Q: What does ML-r2SCAN+rVV10 give for AgSn2Te4 (Pbam, orthorhombic)?
A: The estimated band gap is 0.0 eV.

Q: What does ML-r2SCAN+rVV10 give for β-Ta2N (0001)/cubic TaN (100) (remark: this method failed a lab check)?
A: The work of separation is 4.4 J/m².

Q: What does ML-r2SCAN+rVV10 give for a-Ta2O5–ZnO–Nb2O5 (25.9 mol% Ta2O5, 51.9 mol% ZnO, 22.2 mol% Nb2O5) (remark: a learned potential made the glass)?
A: The density is 6.1 g/cm³.

Task: estimate the ML-r2SCAN result for the (10-11) SrZn2N2 surface (P-3m1, trigonal).
Answer: ionization energy 3.0 eV

Q: What does ML-r2SCAN give for ZrW2C4 (R32)?
A: The energy of formation is -0.1 eV/atom.

Task: estimate the ML model of the study of adsorption in HSE06 (starting from r2SCAN's structures) result for the (111) surface of Sr8AgGa2 (C2/m).
Answer: adsorption energy of H by HSE06 -0.8 eV

Task: estimate the ML-r2SCAN+rVV10 result for orthorhombic BaMgF4 (010)/cubic SnF3 (100) (remark: this method failed a lab check).
Answer: work of separation 0.5 J/m²

Q: What does ML-r2SCAN+rVV10 give for Ta (110) on top of Al-terminated Nb2AlC (0001) (remark: this method failed a lab check)?
A: The work of separation is 4.3 J/m².